These calculated values have been blurred a little, so none is exact.

We report the approximate r²SCAN with HSE06 band edges barrier height Φ$_{Bp}$ for Ti$_{3}$Pd$_{5}$/c-BN(001) (remark: this method failed its lab check) as about 2.9 eV.
For P-3m1 PtSe2(0001) on R-3m Sb2Te2Se(0001) (remark: this method failed a lab check: a barrier's change between two metals on one substrate), the barrier height Φ$_{Bn}$ expected from approximate r²SCAN+rVV10 with HSE06 band edges is about 0.15 eV.
What does approximate r²SCAN (VASP, relaxed, k points: 4) give for the E$_{seg}$ (bulk → site) of the B-doped a-Ti$_{0.50}$Si$_{0.50}$/Si contact (sample 14, dopant on Si site 4 in plane 4, with 4 Si neighbors)? about -0.53 eV.
Note on a divacancy (V2) in carbon (Fd$\bar{3}$m, no. 227): (0/-) thermodynamic transition level above the valence band edge with approximate HSE06 is 2.52 eV.
In the case of substitutional Zn on the Al, Ga or In site at the In$_{0.5}$Al$_{0.5}$As/In$_{0.5}$Ga$_{0.5}$As(001) heterointerface (1.44·10¹⁴ at./cm²), the segregation energy from bulk In$_{0.5}$Al$_{0.5}$As from approximate HSE06 is -0.11 eV.
Note that the approximate HSE06 E$_{b}$ for neutral pair from neutral constituents (positive means attraction) for the complex formed by Ge at the Si position and P at the Si position in alpha-quartz silicon dioxide is 0.6 eV.
The approximate r²SCAN+rVV10 with HSE06 band edges functional places the conduction band offset of NaO with respect to Cu$_{2}$O for P-62m NaO(10-10) on Pn-3m Cu2O(110) at 0.8 eV.
Note that the approximate r²SCAN E$_{seg}$ at the most stable site for a solid solution of selenium in tantalum at a temperature of 600 K is -2.9 eV.
Result for the InAsSb (Sb fraction 0.5625)/InGaSb (In fraction 0.8125) heterojunction grown on InP$_{0.4375}$Sb$_{0.5625}$(001) (remark: a layer has next to no gap), approximate HSE06 with spin–orbit coupling level, valence band offset of InAs$_{0.4375}$Sb$_{0.5625}$ with respect to In$_{0.8125}$Ga$_{0.1875}$Sb: -0.19 eV.
Evaluating the E$_{b}$ for neutral pair from neutral constituents (positive means attraction) for the complex formed by Si at the As position and H in an interstitial position in cubic boron arsenide (F$\bar{4}$3m, no. 216) with approximate HSE06 gives 2.89 eV.
Result for amorphous Si1O0.44N1.04 on 3C-SiC (remark: a learned potential made the glass; this method failed its lab check), approximate r²SCAN with hybrid band edges level, conduction band offset of Si$_{1}$O$_{0.44}$N$_{1.04}$ with respect to 3C-SiC: about 2.9 eV.
In this work, the migration barrier for 3D percolation for diffusion of interstitial vanadium in garnet Y$_{3}$Al$_{5}$O$_{12}$ (charge state +4, unpaired electrons: 1) (remark: In r2SCAN a form with the displaced host atom further from the guest, or the host further rearranged, lies up to 0.2 eV below the lowest compact form) at the approximate HSE06 level is 1.02 eV.
If approximate r²SCAN is used for substitutional Be on Ge or Si sites at the Si$_{0.5}$Ge$_{0.5}$/Si(001) interface (0.84·10¹⁴ at./cm²) (remark: the alloy is an ordered stand-in), the resulting segregation energy from bulk Si is -0.60 eV.
